formula  symmetry  system  method  remark  result
Rb2Sc6Te9  No. 189  -  ML-r2SCAN+rVV10  -  E_form -1.43 eV atom⁻¹
ZnCu4W3O8  No. 113  -  ML-DFT (r2SCAN)  -  ε(0) 15.7
C(110) (diamond type)/Pd(001) interface  -  -  ML-r2SCAN+rVV10  this method failed a lab check  interface separation energy 4.36 J/m2
a-Ta79Hf11Si10  -  -  ML-DFT (r2SCAN)  a learned potential made the glass  ΔEf 0.02 eV atom⁻¹
Ba4CdRu3O12  C2/m  -  ML-DFT (r2SCAN)  -  E_form -2.05 eV atom⁻¹
a-W58B36Zr6  -  -  ML-DFT (r2SCAN)  a learned potential made the glass; the modulus is about 15% above a fully relaxed glass's  modulus of elasticity in tension 284 GPa
TbOBr  No. 129  neutral V_Tb center, Tb-rich  ML-r2SCAN+rVV10  -  ΔEf 13.68 eV
Hf4Zr16O37S(10-2)  No. 1  -  ML-DFT (r2SCAN)  -  surface formation energy 1.26 J/m2
melt-quenched amorphous 85.1HfO2-14.9Y2O3 (mol%)  -  -  ML-r2SCAN with HSE06's shift  a learned potential made the glass; this method failed a lab check  estimated Tauc gap 5.50 eV
Hf5B2  No. 139  -  ML-DFT (r2SCAN)  -  estimated energy band gap 0.00 eV
zircon-structured ScPO4(100)/CuZn(110) interface  -  -  ML-r2SCAN+rVV10 with HSE06 band edges  -  n-type barrier height 2.04 eV
Cd(H2PO4)2·2H2O  No. 14  -  ML-r2SCAN and r2SCAN+rVV10  -  ε(0) 5.79